Estimates, from a fitted model

# ML-estimated static dielectric constant; ML-estimated bulk modulus K [gigapascals]; ML-estimated thermal conductivity [W m⁻¹ K⁻¹]; ML-estimated highest optical phonon frequency [cm⁻¹]; ML-estimated Young's modulus [gigapascals]
Sr3As2ZnO9: 13 95 2.04 880 106
KMgO4V: 7.2 51 2.48 920 68
Cr2Sc4Se4Te6Zn: 17 52 1.12 290 68
LaNdO3: 29 132 2.18 560 152
PrScSe3: 22 70 1.23 260 82
CuO7Si2Sr2: 7.9 99 3.29 1000 118
As2O6Sr: 9 114 7.3 750 157
Ca2MgMoO6: 20 140 3.31 800 196